Machine-learning estimates, not calculations

Hg<sub>3</sub>S<sub>2</sub>Cl<sub>2</sub> (100)/YNiBi (100) interface
functional: ML-r2SCAN+rVV10
separation work: 1.78 J m-2

P42/mnm IrO2(110) on Im-3m Cr(110)
functional: ML-r2SCAN+rVV10
separation work: 4.76 J m-2

FeSi (100)/AlN (0001)A interface
functional: ML-r2SCAN+rVV10
separation work: 2.6 J m-2

P63mc CuI(11-20) on F-43m ErAuSn(110)
functional: ML-r2SCAN+rVV10
separation work: 1.07 J m-2

Mn<sub>2</sub>Au (001)/Ta (110) interface
functional: ML-r2SCAN+rVV10
separation work: 4.07 J m-2

P4/mmm MnIr(101) on Cmcm ScSi(001)
functional: ML-r2SCAN+rVV10
separation work: 3.31 J m-2

Mo<sub>2</sub>C (101)/La<sub>2</sub>O<sub>2</sub>S (0001) interface
functional: ML-r2SCAN+rVV10
remark: this method failed a lab check: work of separation
separation work: 1.86 J m-2

Fm-3m ZrN(100) on P-3m1 SrMg2Sb2(0001)
functional: ML-r2SCAN+rVV10
remark: this method failed a lab check: work of separation
separation work: 1.01 J m-2

Pd<sub>3</sub>S (001)/CaTiO<sub>3</sub> (001) interface
functional: ML-r2SCAN+rVV10
remark: this method failed a lab check: work of separation
separation work: 1.09 J m-2

LiPd (10-10)/Al (111) interface
functional: ML-r2SCAN+rVV10
separation work: 3.44 J m-2

Re(0001) on Si-ended CoSi(111) (FeSi structure)
functional: ML-r2SCAN+rVV10
remark: this method has passed no lab check, and failed one on pairs that react
ideal work of separation (W<sub>sep</sub>): 4.32 J m-2

Fm-3m Li2S(110) on Pm-3m SrTiO3(100)
functional: ML-r2SCAN+rVV10
separation work: 1.17 J m-2

Ir (001)/LaInO<sub>3</sub> (100)
functional: ML-r2SCAN+rVV10
remark: this method failed a lab check: a work of adhesion's change between two substrates
ideal work of separation (W<sub>sep</sub>): 2.42 J m-2

Pm-3m TmIn3(100) on Fm-3m SrO(100)
functional: ML-r2SCAN+rVV10
remark: this method failed a lab check: work of separation
separation work: 0.82 J m-2

Pd<sub>2</sub>B (010)/InS (010) interface
functional: ML-r2SCAN+rVV10
remark: this method failed a lab check: work of separation
separation work: 1.72 J m-2

Al (111)/Li<sub>2</sub>CO<sub>3</sub> (001)
functional: ML-r2SCAN+rVV10
remark: this method failed a lab check: a work of adhesion's change between two substrates
ideal work of separation (W<sub>sep</sub>): 0.34 J m-2

Ir (001)/Ti<sub>2</sub>N (110)
functional: ML-r2SCAN+rVV10
remark: this method has passed no lab check, and failed one on pairs that react
ideal work of separation (W<sub>sep</sub>): 5.18 J m-2

bcc W (100)/trigonal GeO<sub>2</sub> (10-11) interface
functional: ML-r2SCAN+rVV10
remark: this method failed a lab check: work of separation
separation work: 3.4 J m-2

PrN (100)/ZnSnAs<sub>2</sub> (100) interface
functional: ML-r2SCAN+rVV10
separation work: 0.95 J m-2

Na (110)/TiSi-terminated Ti<sub>5</sub>Si<sub>3</sub> (10−11)
functional: ML-r2SCAN+rVV10
remark: this method has passed no lab check, and failed one on pairs that react
ideal work of separation (W<sub>sep</sub>): 1.18 J m-2

ZrH<sub>2</sub> (101)/TlInSe<sub>2</sub> (211) interface
functional: ML-r2SCAN+rVV10
remark: this method failed a lab check: work of separation
separation work: 0.94 J m-2

NbSe<sub>2</sub> (0001)/LuPd (110) interface
functional: ML-r2SCAN+rVV10
separation work: 2.18 J m-2

Cr (100)/Nb (100) interface
functional: ML-r2SCAN+rVV10
separation work: 3.44 J m-2

ZrIr<sub>3</sub> (100)/V<sub>2</sub>AlC (0001) interface
functional: ML-r2SCAN+rVV10
separation work: 6.34 J m-2